Estimates for ideal, clean interfaces

{"compound": "hexagonal YGa2(11-20)/bcc Ta(111) interface", "method": "ML-estimated r2SCAN+rVV10", "ideal work of separation (W_sep) [J/m^2]": 3.27}
{"compound": "Pm-3m YPd3(100) on P4/mmm TiAl(110)", "method": "ML-estimated r2SCAN+rVV10", "ideal work of separation (W_sep) [J/m^2]": 4.85}
{"compound": "monoclinic HfSe3(001)/tetragonal ZnGeP2(110) interface", "method": "ML-estimated r2SCAN+rVV10", "ideal work of separation (W_sep) [J/m^2]": 0.38}
{"compound": "rhombohedral LaCuO3(11-20)/cubic SrTiO3(110) interface", "method": "ML-estimated r2SCAN+rVV10", "remark": "this method failed a lab check: work of separation", "ideal work of separation (W_sep) [J/m^2]": 2.98}